SiGe(110)/V4As3 interface by ML-DFT-r2SCAN => interface energy 1.15 J/m²
GaSb(001)/TiH2 interface by ML-DFT-r2SCAN => interface energy 1.14 J/m²
Er5Si3 on Si(001), with segregated Se by ML-DFT-r2SCAN => interface energy 0.04 J/m²
AuPb2 on SiGe(110) by ML-DFT-r2SCAN => interface energy 0.73 J/m²
AlSb(001)/TiAl3 interface by ML-DFT-r2SCAN => interface energy 1.23 J/m²
TaAl3 on CdSe(0001) by ML-DFT-r2SCAN => interface energy 0.80 J/m²
Sn on 3C-SiC(001) by ML-DFT-r2SCAN => interface energy 1.61 J/m²
CdZnTe2(001)/Zr5Ge3 interface by ML-DFT-r2SCAN => interface energy 0.28 J/m²
Er3Si5 on Ga2AsSb(110) by ML-DFT-r2SCAN => interface energy 0.05 J/m²
In2AsP(001)/RuGa interface by ML-DFT-r2SCAN => interface energy 0.63 J/m²
Ni2In3 on Ga2AsP(001) by ML-DFT-r2SCAN => interface energy 0.93 J/m²
3C-SiC(001)/Ta2AlC interface by ML-DFT-r2SCAN => interface energy 1.53 J/m²
RhTe2 on AlGaN2(0001) by ML-DFT-r2SCAN => interface energy 1.42 J/m²
Si(111)/WP2 interface, with N segregation by ML-DFT-r2SCAN => interface energy 1.02 J/m²
AlGaAs2(001)/TiGe2 interface by ML-DFT-r2SCAN => interface energy 0.92 J/m²
AlSb(110)/Rh2Ge interface by ML-DFT-r2SCAN => interface energy 0.08 J/m²
AlGaAs2(110)/NbRh3 interface by ML-DFT-r2SCAN => interface energy 0.59 J/m²
TiGa3 on InGaAs2(110) by ML-DFT-r2SCAN => interface energy 0.99 J/m²
AlSb(110)/ScRu interface by ML-DFT-r2SCAN => interface energy -0.32 J/m²
VIr on H-terminated diamond(110) by ML-DFT-r2SCAN => interface energy 1.82 J/m²
InGaP2(001)/V3Si interface by ML-DFT-r2SCAN => interface energy 0.23 J/m²
β-Ga2O3(100)/RuGa interface by ML-DFT-r2SCAN => interface energy 1.44 J/m²
AlP(001)/Sc3CoC4 interface by ML-DFT-r2SCAN => interface energy 0.06 J/m²
GaN(0001)/VB2 interface by ML-DFT-r2SCAN => interface energy 1.79 J/m²